{"formula": "Na3Ga3WO6(AsO4)2", "sg": "I-42d, #122", "xc": "ML-r2SCAN", "elastic stiffness C44 [GPa]": 32}